In place of calculations or measurements, all entries below give a machine-learned model's estimate of what the named method would yield. Some random noise has been added.

If ML-r2SCAN is used for an extra Cu atom between lattice sites where CaGe (CrB type) meets Si(001) (remark: an idealized interface), the resulting bulk-to-interface segregation energy is about -0.7 eV.
In ML-r2SCAN, the best-site segregation energy associated with the Cu_i defect sitting between the Cu (fcc) film and the Si(111) surface (remark: an idealized interface) is -0.8 eV.
ML-HSE06 predicts the pair binding energy for neutral defects (> 0 is attractive) for a Li–Bi defect pair ($\mathrm{Li_{i}}$–$\mathrm{Bi_{O}}$) in tetragonal germanium dioxide to be 1.15 eV.
System: one C atom in place of a host Si atom in the interfacial region of WSi2/SiGe(110) (remark: an idealized interface); functional: ML-r2SCAN; best-site segregation energy (interface minus semiconductor interior): -1.3 eV.
What does ML-r2SCAN give for the dopant segregation energy of an extra Mo atom between lattice sites at an interface site in the ScCo/Si(110) stack (remark: an idealized interface)? -2.04 eV.
Method: ML-HSE06; property: binding energy (positive if they attract) (between neutral defects); structure: the Pdᵢ–Ruᵢ pair in zinc-blende SiGe (an ordered alloy); value: 0.88 eV.
Property: relaxed work of separation (cost per unit area of detaching the film, with the impurity on the more favourable face); system: the Pd(111)/MoB(112) interface with B at 5.2 atoms per nm² (remark: not checked against measurements); ML-r2SCAN value: about 2.79 J m⁻².
Property: binding energy Eb (> 0 is attractive) for neutral defects; system: Si on F's site next to interstitial F in CaF2 (Fm-3m); ML-HSE06 value: 4.22 eV.
[ML-r2SCAN] The segregation energy for the C_i defect at the interface of Si(110) with an overlayer of NbGe2 (remark: an idealized interface) is -2.62 eV.
Result for a film of Ag(111) on rock salt-structured TaN(001) with N at a coverage of 0.56 ML at the interface (remark: this method has passed no lab check, and failed one on pairs that react), ML-r2SCAN+rVV10 level, impurity-modified work of separation: 1.38 J m⁻².
For a system consisting of the (Be$_\text{Zr}$–Zn$_\text{i}$) defect complex in zircon (ZrSiO$_{4}$), the ML-HSE06 pairing energy for neutral pair from neutral constituents (positive means attraction) is about 7.81 eV.
